Estimates, from a fitted model

Columns: ML-estimated bulk modulus K [GPa]; ML-estimated temperature of fusion [K]
Ti9Cr2O21: 198 1929
Co2ZrO4: 166 1988
Al0.9212TaSn0.0588: 173 2103
TiCu2C4N4: 28.8 747
Zn2PbO4: 155 1455
CsNbRu2O8: 58 1392
YbPd4: 151 1809
ReGeO4: 212 1491